Predictions of a model fitted to DFT for possibly hypothetical materials (not simulated directly):

When a Mg_Nd center in BaNdGaO4 in P212121 is calculated with ML-r²SCAN with HSE06 band edges (remark: further charges may be stable; 4f levels left out), the acceptor ionization energy (-1/0) is 1.17 eV.

When a Si_H center in C8H12IN3 in P-1 is calculated with ML-r²SCAN with HSE06 band edges (remark: further charges may be stable), the acceptor ionization energy (-1/0) is 2.53 eV.

When a K_Ba center in BaZnAsF in P4/nmm is calculated with ML-r²SCAN with HSE06 band edges (remark: further charges may be stable), the acceptor ionization energy (-1/0) is 0.04 eV.

We ran ML-hybrid DFT (HSE06) on a V_Nb center in Nb2TeO8 in P1 (remark: further charges may be stable) and found that its acceptor ionization energy (-1/0) is 1.93 eV.

When Nb vacancy in Ba9Ca3Ta4Nb6O37 in P3m1 is calculated with ML-hybrid DFT (HSE06) (remark: further charges may be stable), the acceptor ionization energy (-1/0) is 1.49 eV.

When Mg on In's site in Ag2InAlTe4 in I-4 is calculated with ML-r²SCAN+rVV10 with HSE06 band edges (remark: further charges may be stable), the acceptor ionization energy (-1/0) is 0.04 eV.

We ran ML-r²SCAN with HSE06 band edges on a N_O center in zinc gallate in Fd-3m (remark: further charges may be stable) and found that its acceptor ionization energy (-1/0) is 2.14 eV.

When a V_O center in Na6Ho(ScO3)3 in C2 is calculated with ML-hybrid DFT (HSE06) (remark: further charges may be stable; 4f levels left out), the acceptor ionization energy (-1/0) is 5.56 eV.

When a V_Se center in La2B2SeAs3 in C2 is calculated with ML-hybrid DFT (HSE06) (remark: further charges may be stable), the acceptor ionization energy (-1/0) is 0.93 eV.

We ran ML-hybrid DFT (HSE06) on a Zn_Y center in yttrium(III) carbonate in I213 (remark: further charges may be stable) and found that its acceptor ionization energy (-1/0) is 1.28 eV.

We ran ML-hybrid DFT (HSE06) on C on O's site in Li3PO4 in Pmn21 (remark: further charges may be stable) and found that its acceptor ionization energy (-1/0) is 4.99 eV.

When a Mg_Li center in LiBaLaSe3 in Cmcm is calculated with ML-r²SCAN with HSE06 band edges (remark: further charges may be stable), the acceptor ionization energy (-1/0) is 2.66 eV.

We ran ML-hybrid DFT (HSE06) on a C_P center in ordered In0.5Al0.5P in I-42d (remark: further charges may be stable) and found that its acceptor ionization energy (-1/0) is 0.08 eV.

When a Ge_Mg center in Ca4MgGe2N6 in Fddd is calculated with ML-r²SCAN with HSE06 band edges (remark: further charges may be stable), the acceptor ionization energy (-1/0) is 2.74 eV.

When an O_F center in RaGa(BO3)F2 in P63/m is calculated with ML-hybrid DFT (HSE06) (remark: further charges may be stable), the acceptor ionization energy (-1/0) is 2.69 eV.

When a V_Sb center in Zn3Sb2As4 in P21 is calculated with ML-hybrid DFT (HSE06) (remark: further charges may be stable), the acceptor ionization energy (-1/0) is 0.29 eV.